Estimated by a model fitted to DFT

4H-silicon carbide, nickel at the silicon position adjacent to vanadium at the silicon position
functional: ML-predicted HSE06
pairing energy (energy cost of separating the pair) for neutral defects: 0.74 eV

wurtzite AlN in P63mc, O_N substitution paired with a P_Al substitution
functional: ML-HSE06
pair binding energy (O_N(+1) + P_Al(+2) → O_N–P_Al(+3)): -1.74 eV